Estimates, from a fitted model

# ML-estimated thermal conductivity k [W/(m K)]; ML-estimated formation enthalpy [eV/atom]; ML-estimated characteristic Debye temperature [kelvin]
Rb0.85Na0.15FeF3 | 1.91 -2.76 373
LiBeCoAsP | 5.7 -0.52 403
K6SnSb4 (C2/c) | 0.78 -0.52 163
GaSiTe3 | 1.06 -0.30 184
CrAs2 (Pnnm, #58) | 6.6 -0.22 432
LaSbTe2O | 1.19 -1.57 183
Y2P7Fe12 | 3.46 -0.69 493
BaP2S6 | 1.44 -0.91 222
K2Li6B10O19 | 2.35 -2.63 524
PtB6Ge2O9 | 6.0 -2.08 504
Mo0.53Nb0.47Se2 (R3m, #160) | 6.5 -0.86 238
CuSn2N3 | 17.9 0.06 407
LiSmO2 | 2.80 -3.16 413
YbTiCo | 5.1 -0.20 227
MgS3 | 2.91 -0.87 340
Cu3CeS3.79Se0.21 | 2.01 -0.98 281